- TaN(10-11) [P-6m2]/WC-type ZrTe(10-11), fit 3: ML-r²SCAN+rVV10 (remark: this method failed a lab check) work of separation (WoS) 3.5 J/m²
- Nb6VSn4B10Pt (space group P4mm): ML-r²SCAN ω_p 3.4 eV
- Sc2MgPt (space group Fmmm): ML-r²SCAN estimated band gap 0.0 eV
- h-BN monolayer in contact with In(001): ML-r²SCAN+rVV10 with HSE06 band edges (remark: this method failed a lab check) n-type Schottky barrier height 2.6 eV
- C4H2N3O4Rb (space group P2_1/c): ML-r²SCAN+rVV10 estimated band gap 3.6 eV
- BL VSiSe: ML-r²SCAN+rVV10 (remark: this method failed a lab check) reversible work of separation per unit interface area 0.39 J/m²
- Ba2AuS3 (space group Immm): ML-r²SCAN+rVV10 ω_p 2.8 eV
- LiCuS2 (space group Cccm): ML-r²SCAN estimated band gap 0.0 eV
- crystalline Ni3Zr on a-Al2O3: ML-r²SCAN (remark: a learned potential made the glass; this method failed a lab check) Φ_m,eff 4.0 eV
- a-As0.1Te0.68Se0.22: ML-r²SCAN+rVV10 (remark: a learned potential made the glass) formation energy relative to the pure elements 0.1 eV per atom
- Cu2TiAl (space group Fm-3m): ML-r²SCAN, from the Fermi surface average plasma frequency 4.9 eV
- Ca4Mg5Zn5Cd6O20 (space group P312): ML-HSE06 estimated band gap 2.6 eV
- YMgRhPt (space group F-43m): ML-r²SCAN bulk resistivity at room temperature 10 μΩ·cm
- MnV3Cr3In2Te12 (space group R3m): ML-r²SCAN (remark: without LO-TO splitting) highest optical phonon frequency at Γ 241 cm^-1
- YNb15AlSnGe12 (space group P2_1/m): ML-r²SCAN estimated band gap 0.0 eV
- amorphous silicon lanthanum scandium oxynitride (La/(Si+La+Sc) = 0.18, Sc/(Si+La+Sc) = 0.06, N/(N+O) = 0.28): ML-HSE06 (remark: a learned potential made the glass) estimated band gap including tail states 4.5 eV